Machine-learning estimates, not calculations

tetragonal SrTiO3 (I4/mcm), C on Sr's site next to La on Sr's site by surrogate HSE -> binding energy (positive if they attract) (C_Sr(-2) + La_Sr(+1) → C_Sr–La_Sr(-1)) 0.19 eV
beta-gallium(III) oxide, Co-O pair (Co_i–O_i) by surrogate HSE -> binding energy (positive if they attract) (between neutral defects) 2.38 eV
diamond cubic Si (Fd-3m), Sb on Si's site next to interstitial Fe by estimated HSE -> binding energy (positive if they attract) (Fermi level at mid-gap) -0.17 eV
zinc-blende gallium arsenide (F-43m, cubic), Mo-Ga pair (Mo_Ga–Ga_i) by ML-predicted HSE -> binding energy (positive if they attract) (Mo_Ga(-1) + Ga_i(+1) → Mo_Ga–Ga_i(0)) 1.24 eV
wurtzite aluminum nitride, Cl-vacancy pair (Cl_N–V_Al) by surrogate HSE -> binding energy (positive if they attract) (Fermi level at the conduction band's bottom) 3.12 eV
4H-silicon carbide, In-O pair (In_Si–O_i) by ML-HSE -> binding energy (positive if they attract) (In_Si(-1) + O_i(-2) → In_Si–O_i(-3)) -0.71 eV
polar orthorhombic hafnia (Pca21, orthorhombic), Lu-N pair (Lu_Hf–N_i) by ML-predicted HSE -> binding energy (positive if they attract) (Fermi level at mid-gap) -0.02 eV
beta-Si3N4 (P63/m), Al on Si's site next to Sn on Si's site by ML-estimated HSE -> binding energy (positive if they attract) (Fermi level at mid-gap) -0.09 eV
zinc-blende SiGe (F-43m), C on Si's site next to Sn on Si's site, an ordered alloy by surrogate HSE -> binding energy (positive if they attract) (C_Si(0) + Sn_Si(0) → C_Si–Sn_Si(0)) 0.15 eV
quartz (silica) (P3221, trigonal), Ca-Be pair (Ca_Si–Be_i) by ML-estimated HSE -> binding energy (positive if they attract) (Ca_Si(0) + Be_i(+2) → Ca_Si–Be_i(+2)) 2.19 eV
sinoite (disilicon dinitride oxide), B-F pair (B_Si–F_N) by ML-estimated HSE -> binding energy (positive if they attract) (B_Si(-1) + F_N(+2) → B_Si–F_N(+1)) 3.68 eV
monoclinic ZrO2 (P21/c), In on Zr's site next to Mg on Zr's site by ML-estimated HSE -> binding energy (positive if they attract) (between neutral defects) 0.89 eV